Machine-learning estimates, not calculations

yttrium oxyfluoride (space group R-3m), interstitial As (As_{i}) diffusion, rhombohedral, q=+5 by ML-predicted r²SCAN -> migration barrier 2.16 eV
gallium arsenide (space group F-43m), diffusion of the Si_{As}-V_{As} complex, zinc-blende, q=0 by surrogate r²SCAN -> migration barrier 2.55 eV
ordered Si0.5Ge0.5 (space group F-43m), interstitial Ni (Ni_{i}) diffusion, ordered zinc-blende, q=0 by ML-estimated r²SCAN -> migration barrier 0.44 eV
silicon carbide (space group F-43m), diffusion of the Ru_{C}-V_{C} complex, 3C, q=-2 by ML-predicted r²SCAN -> migration barrier 4.76 eV
Al2O3 (space group C2/m), Ta migration by the interstitial mechanism, θ-phase, charge +4 by ML-predicted r²SCAN -> migration barrier 1.84 eV
In2O3 (space group Ia-3), Ta migration by the interstitial mechanism, bixbyite, charge +3 by surrogate HSE -> migration barrier 1.89 eV
beryllium oxide (space group P63mc), interstitial Ge (Ge_{i}) diffusion, wurtzite, q=0 by estimated r²SCAN -> migration barrier 0.87 eV
YAG (space group Ia-3d), interstitial Ta (Ta_{i}) diffusion, garnet, q=+2 by ML-predicted HSE -> migration barrier 1.43 eV
hafnium oxide (space group P21/c), interstitial As (As_{i}) diffusion, monoclinic, q=+5 by ML-HSE -> migration barrier 2.95 eV
Cu2O (space group Pn-3m), B migration by the interstitial mechanism, cuprite, charge +3 by ML-r²SCAN -> migration barrier 0.98 eV
zirconia (space group P21/c), interstitial Ag (Ag_{i}) diffusion, monoclinic, q=0 by surrogate HSE -> migration barrier 1.96 eV
zirconium silicate (space group I41/amd), diffusion of the N_{O}-V_{O} complex, zircon-type, q=+3 by ML-predicted r²SCAN -> migration barrier 2.1 eV
CdTe (space group F-43m), Ti migration by the vacancy mechanism, zinc-blende, on Cd's site, paired with a vacancy of Cd, charge 0 by ML-HSE -> migration barrier 1.46 eV
C (space group Fd-3m), Pd migration by the vacancy mechanism, diamond-cubic, on C's site, paired with a vacancy of C, charge -1 by ML-r²SCAN -> migration barrier 7.72 eV
lithium tantalate (space group R3c), interstitial N (N_{i}) diffusion, rhombohedral, q=-1 by ML-predicted r²SCAN -> migration barrier 0.94 eV
tungsten (space group Im-3m), diffusion of the Ca_{W}-V_{W} complex, bcc by estimated r²SCAN -> migration barrier 2.1 eV
indium phosphide (space group F-43m), interstitial W (W_{i}) diffusion, zinc-blende, q=+1 by ML-predicted HSE -> migration barrier 1.15 eV
germanium (space group Fd-3m), diffusion of the P_{Ge}-V_{Ge} complex, diamond-cubic, q=+1 by estimated r²SCAN -> migration barrier 1.41 eV
germanium dioxide (space group P42/mnm), interstitial vanadium diffusion, rutile, q=+1 by surrogate HSE -> migration barrier 1.01 eV
gallium antimonide (space group F-43m), interstitial Ca (Ca_{i}) diffusion, zinc-blende, q=+2 by ML-estimated r²SCAN -> migration barrier 1.28 eV
magnesium oxide (space group Fm-3m), interstitial Ni (Ni_{i}) diffusion, rock-salt, q=+1 by ML-estimated r²SCAN -> migration barrier 0.29 eV
titanium nitride (space group Fm-3m), diffusion of the Y_{Ti}-V_{Ti} complex, rock-salt by ML-predicted r²SCAN -> migration barrier 3.9 eV
zinc selenide (space group F-43m), interstitial Si (Si_{i}) diffusion, zinc-blende, q=+4 by surrogate HSE -> migration barrier 1.77 eV
tin dioxide (space group P42/mnm), interstitial Ge (Ge_{i}) diffusion, rutile, q=+2 by estimated r²SCAN -> migration barrier 1 eV